Approximate values from a learned model

With ML-r2SCAN+U shifted to the HSE06 gap, we obtain for Na2MnCrO6 (R3) an ordinary refractive index at 589 nm of 2.56.
Calculations on Ba7Ti(BO3)6 (R-3) with ML-r2SCAN shifted to the HSE06 gap yield an ordinary refractive index at 589 nm of 1.81.
With ML-r2SCAN shifted to the HSE06 gap, we obtain for tetragonal F11 K1 V2 (I4/mcm) an ordinary refractive index at 589 nm of 1.66.
Calculations on In8Ga7CuPd8F48 (P312) with ML-r2SCAN+U shifted to the HSE06 gap yield an ordinary refractive index at 589 nm of 1.78.
With ML-r2SCAN+rVV10 shifted to the HSE06 gap, we obtain for rhombohedral Br2 Ge1 Sm2 (R3̄m) an ordinary refractive index at 589 nm of 2.09.
With ML-r2SCAN shifted to the HSE06 gap, we obtain for hexagonal Cl1 O12 P3 Sr5 (P6₃/m) an ordinary refractive index at 589 nm of 1.69.
With ML-r2SCAN+rVV10 shifted to the HSE06 gap, we obtain for Li2RuBr6 (P-31m) an ordinary refractive index at 589 nm of 2.36.
Calculations on rhombohedral Co1 Mg1 O8 Tl4 (R3m) with ML-r2SCAN+U shifted to the HSE06 gap yield an ordinary refractive index at 589 nm of 2.53.
Calculations on CPO2NF2 (I-4) with ML-r2SCAN+rVV10 shifted to the HSE06 gap yield an ordinary refractive index at 589 nm of 1.55.
Calculations on Rb2GeB4O9 (P-42m) with ML-r2SCAN shifted to the HSE06 gap+SOC yield an ordinary refractive index at 589 nm of 1.59.
Calculations on hexagonal Ca5 Ge9 Mn1 O33 Pb9 (P6̄) with ML-r2SCAN+U shifted to the HSE06 gap yield an ordinary refractive index at 589 nm of 2.02.
Calculations on tetragonal F5 Hf1 Li1 Na2 O1 (I4mm) with ML-r2SCAN shifted to the HSE06 gap+SOC yield an ordinary refractive index at 589 nm of 1.49.